# ML estimates for materials that may not exist (not calculations)

Formula	Symmetry	Theory	400–700 nm absorption cross section per volume of a sphere in water in the small-particle limit [μm²/μm³]
Pd-Pt-Zn compound Pd2PtZn2	#12	ML-r²SCAN	19.8
Y3Ag4Ga2	C2/m	ML-r²SCAN	30.0
Y6GeTi2Se3	#12	ML-r²SCAN	18.8
Ba-Hg-In compound BaHgIn	#25	ML-r²SCAN	18.5
antiperovskite AlY3C	-	ML-r²SCAN	12.1
AuCoFeMnTi5	#160	ML-r²SCAN	11.1
Zr2AlB2	Cmmm	ML-r²SCAN	11.6
Pt-Rh-Al compound Pt4RhAl5	#123	ML-r²SCAN	27.2
Pt-Cu compound PtCu	#187	ML-r²SCAN	17.2
Rh-Zn-Ga compound RhZnGa3	#71	ML-r²SCAN	11.6
CuGeSe4	C2/m	ML-r²SCAN	19.1
barium cobalt palladium nitride (Ba2CoPdN)	#123	ML-r²SCAN	17.6
Y8PO4S3	R-3m	ML-r2SCAN+rVV10	49.3
niobium molybdenum nitride (Nb7MoN12)	#6	ML-r²SCAN	7.70
La-Ga-Ag-W compound La2Ga18Ag10W	#12	ML-r²SCAN	11.3
La-Cu-Ga compound La2Cu3Ga6	#189	ML-r²SCAN	13.9
In-Ni compound In2Ni	#194	ML-r2SCAN+rVV10	13.1
Ti-Ir-Pt-Zn compound TiIrPtZn	#139	ML-r²SCAN	8.96
strontium actinium manganese silicide (SrAc5Mn3Si5)	#6	ML-r²SCAN	14.2
MnPt9Sb2	P4/mmm	ML-r²SCAN	8.99
Al-Ga-Pd compound Al9Ga2Pd9	#221	ML-r²SCAN	24.8
copper titanium sulfide (CuTi2S4)	#227	ML-r²SCAN	16.9
TiNbGe2As2	P4mm	ML-r²SCAN	6.83
Hf2Cu2Sn	Cmmm	ML-r²SCAN	14.3
niobium palladium nitride (Nb4PdN2)	#63	ML-r²SCAN	12.9
hafnium titanium molybdenum carbide (HfTiMo10C10)	#6	ML-r²SCAN	11.3
Sc2MgPd4Ga3	P-4m2	ML-r²SCAN	23.1
Ba-Ni-Cu compound BaNiCu2	#166	ML-r²SCAN	21.1
Dy-Pd-In compound Dy3Pd2In3	#63	ML-r2SCAN+rVV10	22.2
Ta20Mn9Co9Si13Ir6	#8	ML-r²SCAN	8.45
Mg-Rh-Al-Au compound Mg3RhAl3Au2	#189	ML-r²SCAN	18.2
barium rhodium aluminum germanide (Ba2RhAl4Ge3)	#115	ML-r²SCAN	13.7